Neural-network predictions for possibly hypothetical materials.

Dy (space group P63/mmc), (10-12) surface; ML-RPBE; adsorption energy of atomic hydrogen at the GGA-RPBE level -0.9 eV